# Estimates from a network trained on simulations for known or invented materials (not simulated directly)

hexagonal K3Bi (10-11)/cubic ZnFe2O4 (100) stack | ML-r2SCAN+rVV10 | shortest nearest-neighbor distance across the interface: 2.48 angstrom
NaTl-type LiGa (111)/trigonal V6C5 (0001) stack | ML-r2SCAN+rVV10 | shortest nearest-neighbor distance across the interface: 2.02 angstrom
hexagonal MoS2 (0001)/monoclinic SrNb2O6 (101) stack | ML-r2SCAN+rVV10 | shortest nearest-neighbor distance across the interface: 2.84 angstrom
P63/mmc Tm(10-11) on Immm RbO(011) | ML-r2SCAN+rVV10 | shortest nearest-neighbor distance across the interface: 3.02 angstrom
tetragonal CuGaS2 (110)/tetragonal CuInSe2 (110) stack | ML-r2SCAN+rVV10 | shortest nearest-neighbor distance across the interface: 2.31 angstrom
trigonal BaMg2P2 (0001)/monoclinic PbTi3O7 (100) stack | ML-r2SCAN+rVV10 | shortest nearest-neighbor distance across the interface: 1.93 angstrom
zircon-type NbBO4 (100)/hexagonal Si3N4 (10-10) stack | ML-r2SCAN+rVV10 | shortest nearest-neighbor distance across the interface: 1.63 angstrom
Pnnm RuAs2(101) on F-43m LiAlSi(110) | ML-r2SCAN+rVV10 | shortest nearest-neighbor distance across the interface: 2.42 angstrom
F-43m YPtSb(110) on F-43m AlSb(110) | ML-r2SCAN+rVV10 | shortest nearest-neighbor distance across the interface: 2.57 angstrom
orthorhombic ZnSb (100)/cubic ScF3 (100) stack | ML-r2SCAN+rVV10 | shortest nearest-neighbor distance across the interface: 2.19 angstrom
I-42d AgInS2(101) on R-3m Bi2Se3(0001) | ML-r2SCAN+rVV10 | shortest nearest-neighbor distance across the interface: 2.88 angstrom
tetragonal Si3Ge (112) [diamond structure (110)]/orthorhombic MoO3 (100) stack | ML-r2SCAN+rVV10 | shortest nearest-neighbor distance across the interface: 1.63 angstrom
perovskite PrScO3 (100)/rhombohedral ZnPdF6 (01-12) stack | ML-r2SCAN+rVV10 | shortest nearest-neighbor distance across the interface: 1.92 angstrom
P-43m Cu3VSe4(110) on Fm-3m SrS(100) | ML-r2SCAN+rVV10 | shortest nearest-neighbor distance across the interface: 2.17 angstrom
Fm-3m GeTe(110) on C2/m Ga2O3(100) | ML-r2SCAN+rVV10 | shortest nearest-neighbor distance across the interface: 3.05 angstrom
orthorhombic SnS (100)/orthorhombic Sc2Se3 (001) stack | ML-r2SCAN+rVV10 | shortest nearest-neighbor distance across the interface: 2.75 angstrom